Estimated by a model fitted to DFT

{"formula": "hexagonal Hf(10-10) on top of orthorhombic Ag3PS4(010)", "xc": "ML-r2SCAN+rVV10", "remark": "this method failed a lab check: work of separation", "work of separation [J/m²]": 3.03}
{"formula": "I4/mcm Mo2B(101) on P-6m2 ZrTe(10-11)", "xc": "ML-r2SCAN+rVV10", "work of separation [J/m²]": 3.57}